Estimated by a model fitted to DFT

| compound | method | remark | work of separation [J/m²] |
|---|---|---|---|
| tin(100) [I4$_1$/amd]/iridium monosilicide (101) [Pnma] | estimated r2SCAN+rVV10 | - | 1.87 |
| ThIr$_5$(0001) [P6/mmm]/rubidium calcium fluoride (100) [Pm-3m] | estimated r2SCAN+rVV10 | this method failed a lab check: work of separation | 0.91 |
| diplatinum silicide (112) [I4/mmm]/lithium peroxide (10-10) [P6$_3$/mmc] | estimated r2SCAN+rVV10 | this method failed a lab check: work of separation | 0.66 |
| dirhodium phosphide (111) [Fm-3m]/LaCu$_2$(0001) [P6/mmm] | estimated r2SCAN+rVV10 | - | 2.69 |
| HfMo$_2$(100) [Fd-3m]/zinc indium selenide (001) [I-4] | estimated r2SCAN+rVV10 | this method failed a lab check: work of separation | 3.1 |
| YMg(100) [Pm-3m]/iridium monosilicide (011) [Pnma] | estimated r2SCAN+rVV10 | - | 3.49 |
| CuZn(110) coating on Pt-terminated PtCoO$_2$(0001) | estimated r2SCAN+rVV10 | this method has passed no lab check, and failed one on pairs that react | 4.76 |
| nickel nitride (10-11) [P6$_3$22]/iron platinum (101) [P4/mmm] | estimated r2SCAN+rVV10 | - | 3.57 |
| diyttrium carbide (10-14) [R-3m]/titanium monoxide (201) [C2/m] | estimated r2SCAN+rVV10 | - | 2.05 |
| titanium silicon carbide (0001) [P6$_3$/mmc]/zinc monoarsenide (001) [Pbca] | estimated r2SCAN+rVV10 | this method failed a lab check: work of separation | 3 |
| cobalt monosilicide (100) [P2$_1$3]/molybdenum dioxide (001) [P4$_2$/mnm] | estimated r2SCAN+rVV10 | - | 1.87 |
| IrGe(101) [Pnma]/copper(100) [Fm-3m] | estimated r2SCAN+rVV10 | - | 3.01 |